# Predictions of a model fitted to DFT for materials that may not exist (not calculations)

Mg2ZnSbP in I4/mcm
functional: ML-r²SCAN+rVV10
E<sub>CB2</sub> − E<sub>CB1</sub>: 0.4 eV

TlLiBrClF<sub>8</sub> in I-4
functional: ML-DFT-r2SCAN
E<sub>CB2</sub> − E<sub>CB1</sub>: 0.2 eV

CaTa2N4 in Cc
functional: ML-DFT-r2SCAN
E<sub>CB2</sub> − E<sub>CB1</sub>: 0.3 eV

ordered Ba<sub>0.5</sub>Sr<sub>0.5</sub>ZrO<sub>3</sub> in Cmce
functional: ML-DFT-r2SCAN
E<sub>CB2</sub> − E<sub>CB1</sub>: 0.0 eV

Hg<sub>2</sub>Sb<sub>8</sub>TeCl<sub>4</sub>O<sub>14</sub> in P2<sub>1</sub>/c
functional: ML-r²SCAN+rVV10
E<sub>CB2</sub> − E<sub>CB1</sub>: 0.0 eV

YS<sub>2</sub>AtO<sub>8</sub> in C2/m
functional: ML-DFT-r2SCAN
E<sub>CB2</sub> − E<sub>CB1</sub>: 0.9 eV

lanthanum yttrium chromium selenide (La<sub>2</sub>YCrSe<sub>6</sub>) in P2<sub>1</sub>/c
functional: ML-DFT-r2SCAN
E<sub>CB2</sub> − E<sub>CB1</sub>: 0.1 eV

ordered Ba<sub>0.75</sub>Ca<sub>0.25</sub>Br<sub>2</sub> in I4/mmm
functional: ML-r²SCAN+rVV10
E<sub>CB2</sub> − E<sub>CB1</sub>: 0.1 eV

C3H6N7LiO2 in C2/c
functional: ML-r²SCAN+rVV10
E<sub>CB2</sub> − E<sub>CB1</sub>: 0.0 eV

BiAsSe<sub>3</sub> in R3m
functional: ML-r²SCAN+rVV10
E<sub>CB2</sub> − E<sub>CB1</sub>: 0.7 eV

BaSr2B2As3 in P21/c
functional: ML-r²SCAN+rVV10
E<sub>CB2</sub> − E<sub>CB1</sub>: 0.1 eV

C2H8N2O3 in Pna21
functional: ML-r²SCAN+rVV10
E<sub>CB2</sub> − E<sub>CB1</sub>: 0.0 eV

Fe<sub>4</sub>MnPSe<sub>4</sub> in P2/c
functional: ML-r²SCAN+rVV10
E<sub>CB2</sub> − E<sub>CB1</sub>: 0.1 eV

C3H6N7NaO2 in P21
functional: ML-r²SCAN+rVV10
E<sub>CB2</sub> − E<sub>CB1</sub>: 0.0 eV

SrPr2Ga2O7 in C2
functional: ML-DFT-r2SCAN
E<sub>CB2</sub> − E<sub>CB1</sub>: 0.6 eV

silver yttrium fluoride (Ag<sub>4</sub>YF<sub>7</sub>) in Cmce
functional: ML-r²SCAN+rVV10
E<sub>CB2</sub> − E<sub>CB1</sub>: 2.1 eV

Na2PtU3O12 in R-3m
functional: ML-DFT-r2SCAN
E<sub>CB2</sub> − E<sub>CB1</sub>: 0.0 eV

NbSr<sub>3</sub>Ba<sub>2</sub>P<sub>2</sub>N<sub>3</sub> in Pbcm
functional: ML-DFT-r2SCAN
E<sub>CB2</sub> − E<sub>CB1</sub>: 0.0 eV

copper magnesium aluminum telluride (CuMgAlTe<sub>3</sub>) in P2<sub>1</sub>
functional: ML-r²SCAN+rVV10
E<sub>CB2</sub> − E<sub>CB1</sub>: 0.1 eV

RbScIn2Br6 in R-3
functional: ML-r²SCAN+rVV10
E<sub>CB2</sub> − E<sub>CB1</sub>: 0.0 eV

SrAl2SiSn2O8 in P-1
functional: ML-r²SCAN+rVV10
E<sub>CB2</sub> − E<sub>CB1</sub>: 0.8 eV

AgCu<sub>7</sub>Ga<sub>8</sub>Te<sub>14</sub>S<sub>2</sub> in P1
functional: ML-DFT-r2SCAN
E<sub>CB2</sub> − E<sub>CB1</sub>: 0.5 eV

cadmium indium bromide (Cd<sub>2</sub>InBr<sub>5</sub>) in P2<sub>1</sub>/c
functional: ML-r²SCAN+rVV10
E<sub>CB2</sub> − E<sub>CB1</sub>: 0.1 eV

Tl<sub>3</sub>La<sub>2</sub>Ac<sub>3</sub>Rb<sub>2</sub>Te<sub>6</sub>Se<sub>4</sub> in C2/m
functional: ML-r²SCAN+rVV10
E<sub>CB2</sub> − E<sub>CB1</sub>: 0.2 eV

NaCs3Be2Cl8 in P-3m1
functional: ML-r²SCAN+rVV10
E<sub>CB2</sub> − E<sub>CB1</sub>: 0.7 eV

HoGaBr6 in P-1
functional: ML-r²SCAN+rVV10
E<sub>CB2</sub> − E<sub>CB1</sub>: 0.5 eV

Ca<sub>5</sub>AsN<sub>5</sub> in Imm2
functional: ML-DFT-r2SCAN
E<sub>CB2</sub> − E<sub>CB1</sub>: 1.2 eV

C<sub>21</sub>H<sub>17</sub>BrFN<sub>3</sub>O<sub>2</sub> in P-1
functional: ML-r²SCAN+rVV10
E<sub>CB2</sub> − E<sub>CB1</sub>: 0.0 eV

Si<sub>4</sub>H<sub>5</sub>C<sub>2</sub>BrClO in P-1
functional: ML-r²SCAN+rVV10
E<sub>CB2</sub> − E<sub>CB1</sub>: 0.2 eV

titanium tin oxide (Ti<sub>2</sub>SnO<sub>6</sub>) in P6<sub>3</sub>/mcm
functional: ML-r²SCAN+rVV10
E<sub>CB2</sub> − E<sub>CB1</sub>: 0.2 eV

CaH2Br2 in C2/m
functional: ML-r²SCAN+rVV10
E<sub>CB2</sub> − E<sub>CB1</sub>: 0.4 eV

potassium rubidium palladium sulfide (KRbPdS<sub>2</sub>) in Imm2
functional: ML-r²SCAN+rVV10
E<sub>CB2</sub> − E<sub>CB1</sub>: 2.4 eV